Within ML-HSE06 hybrid DFT, ZnSeO<sub>3</sub>·2H<sub>2</sub>O (space group #14) is found to have a predicted E<sub>g</sub> of 6.10 eV.
A mercury-site vacancy in CdSi<sub>2</sub>Ag<sub>4</sub>HgTe<sub>4</sub>Se<sub>4</sub> (space group #5) (under the most favorable growth conditions for the defect) was studied in ML-r²SCAN+rVV10 with HSE06 band edges (remark: further charges may be stable), where its formation energy for E<sub>F</sub> in the middle of the band gap equals 0.70 eV.